Estimated by a model fitted to DFT

{"formula": "P4/mbm Mo3B2(100) on Fm-3m Cu(111)", "xc": "ML-r2SCAN+rVV10", "work of separation W_sep [J/m2]": 3.98}
{"formula": "tetragonal TaP(001)/bct In(110)", "xc": "ML-r2SCAN+rVV10", "work of separation W_sep [J/m2]": 3.35}
{"formula": "Pbam Y4C5(100) on Pmn21 Cu2ZnSiS4(010)", "xc": "ML-r2SCAN+rVV10", "remark": "this method failed a lab check: work of separation", "work of separation W_sep [J/m2]": 1.09}
{"formula": "P4/mmm NbIr(100) on I-42d AgAlTe2(110)", "xc": "ML-r2SCAN+rVV10", "remark": "this method failed a lab check: work of separation", "work of separation W_sep [J/m2]": 2.25}
{"formula": "body-centered cubic V(100)/tetragonal TiH2(112)", "xc": "ML-r2SCAN+rVV10", "work of separation W_sep [J/m2]": 3.68}
{"formula": "Pm-3n Nb3Pt(111) on Fm-3m BaF2(111)", "xc": "ML-r2SCAN+rVV10", "remark": "this method failed a lab check: work of separation", "work of separation W_sep [J/m2]": 1.47}
{"formula": "cubic Ni3Ge(100)/α-Al(100)", "xc": "ML-r2SCAN+rVV10", "work of separation W_sep [J/m2]": 5.13}
{"formula": "body-centered cubic Na(110)/orthorhombic MgB7(010)", "xc": "ML-r2SCAN+rVV10", "remark": "this method failed a lab check: work of separation", "work of separation W_sep [J/m2]": 1.33}
{"formula": "cementite-type Cr3C(001)/α-W(100)", "xc": "ML-r2SCAN+rVV10", "work of separation W_sep [J/m2]": 6.02}
{"formula": "cubic Laves phase ZrW2(100)/cubic SrO(100)", "xc": "ML-r2SCAN+rVV10", "remark": "this method failed a lab check: work of separation", "work of separation W_sep [J/m2]": 1.73}
{"formula": "tetragonal NbPd3(101)/cubic Xe(110)", "xc": "ML-r2SCAN+rVV10", "remark": "this method failed a lab check: work of separation", "work of separation W_sep [J/m2]": 0.37}
{"formula": "t-HfO2(001)/orthorhombic CsCuO(100)", "xc": "ML-r2SCAN+rVV10", "work of separation W_sep [J/m2]": 1.05}